Estimated by a model fitted to DFT

Within ML-estimated r2SCAN+rVV10, C2/m CuAl(11-2) on F-43m LuNiSb(110) (remark: this method failed a lab check: work of separation) is found to have a work of separation of 2.45 J m-2. Within ML-estimated r2SCAN+rVV10, Pb(100) on top of MnPt(110) is found to have a work of separation of 1.97 J m-2. Within ML-estimated r2SCAN+rVV10, Ti(10-10) on top of AlTaO4(010) (remark: this method failed a lab check: work of separation) is found to have a work of separation of 2.83 J m-2. Within ML-estimated r2SCAN+rVV10, TaTe4(100) on top of HfN(100) is found to have a work of separation of 1.16 J m-2. Ca2PI(0001) on top of GaSb(110) was studied in ML-estimated r2SCAN+rVV10, where its work of separation equals 0.18 J m-2. Ba2TiO4(001) on top of ScPdSb(110) was studied in ML-estimated r2SCAN+rVV10, where its work of separation equals 1.09 J m-2. Co2FeAl(111) on top of Hf5Ge3(0001) was studied in ML-estimated r2SCAN+rVV10, where its work of separation equals 4.32 J m-2. Er(0001) on top of trigonal La2O3(0001) was studied in ML-estimated r2SCAN+rVV10 (remark: this method failed a lab check: work of separation), where its work of separation equals 1.65 J m-2. Within ML-estimated r2SCAN+rVV10, LiZn(110) on top of Mg2NF(001) (remark: this method failed a lab check: work of separation) is found to have a work of separation of 0.97 J m-2. GaS(0001) on top of LuVO4(100) was studied in ML-estimated r2SCAN+rVV10, where its work of separation equals 0.33 J m-2. Within ML-estimated r2SCAN+rVV10, Ag2GeO3(011) on top of MgF2(100) is found to have a work of separation of 0.79 J m-2. Within ML-estimated r2SCAN+rVV10, La10Si8O3(10-10) on top of Nb4AlC3(0001) is found to have a work of separation of 2.8 J m-2. P42/mnm RuO2(101) on Fd-3m ZrMo2(110) was studied in ML-estimated r2SCAN+rVV10, where its work of separation equals 4.92 J m-2. Within ML-estimated r2SCAN+rVV10, PtCoO2(0001) on top of Pd2Si(11-21) is found to have a work of separation of 5.02 J m-2. Ti2GaC(0001) on top of Nb2AlC(0001) was studied in ML-estimated r2SCAN+rVV10, where its work of separation equals 5.28 J m-2. Im-3m Cr(110) on F-43m HoNiSb(110) was studied in ML-estimated r2SCAN+rVV10 (remark: this method failed a lab check: work of separation), where its work of separation equals 2.75 J m-2. Within ML-estimated r2SCAN+rVV10, CuAlS2(101) on top of BaSiF6(11-20) is found to have a work of separation of 0.37 J m-2. NbSe2(0001) on top of cubic C(111) was studied in ML-estimated r2SCAN+rVV10 (remark: this method failed a lab check: work of separation), where its work of separation equals 1.33 J m-2. Within ML-estimated r2SCAN+rVV10, Zr(10-10) on top of CaCrO4(110) (remark: this method failed a lab check: work of separation) is found to have a work of separation of 5.67 J m-2. Er(0001) on top of hexagonal MoTe2(0001) was studied in ML-estimated r2SCAN+rVV10 (remark: this method failed a lab check: work of separation), where its work of separation equals 1.85 J m-2. Within ML-estimated r2SCAN+rVV10, Ti6O(0001) on top of ErMg(100) is found to have a work of separation of 2.88 J m-2. PrH2(110) on top of ZrS(001) was studied in ML-estimated r2SCAN+rVV10, where its work of separation equals 0.94 J m-2. Y2Ge2O7(001) on top of SrZrN2(10-14) was studied in ML-estimated r2SCAN+rVV10, where its work of separation equals 1.27 J m-2. Within ML-estimated r2SCAN+rVV10, NbRu(111) on top of Pd4Se(001) is found to have a work of separation of 4.81 J m-2. Within ML-estimated r2SCAN+rVV10, Ta4N5(001) on top of Nb3S4(10-10) is found to have a work of separation of 2.23 J m-2. I41/amd Mo2N(100) on P-3m1 SnSe2(0001) was studied in ML-estimated r2SCAN+rVV10 (remark: this method failed a lab check: work of separation), where its work of separation equals 1.78 J m-2. I4/m Nb5Te4(110) on P-3m1 ZrS2(0001) was studied in ML-estimated r2SCAN+rVV10 (remark: this method failed a lab check: work of separation), where its work of separation equals 0.38 J m-2. Within ML-estimated r2SCAN+rVV10, Ni2Ge(100) on top of GdNbO4(010) (remark: this method failed a lab check: work of separation) is found to have a work of separation of 1.01 J m-2. Within ML-estimated r2SCAN+rVV10, I4/mcm Ir3Si(101) on C2/m NbAs2(10-1) is found to have a work of separation of 2.62 J m-2. Within ML-estimated r2SCAN+rVV10, Cr3C2(001) on top of Rh(100) is found to have a work of separation of 6.04 J m-2. Within ML-estimated r2SCAN+rVV10, FePd(001) on top of NiSb(0001) is found to have a work of separation of 3.92 J m-2. ZrSi2(010) on top of Sb2Te2Se(0001) was studied in ML-estimated r2SCAN+rVV10 (remark: this method failed a lab check: work of separation), where its work of separation equals 1.6 J m-2.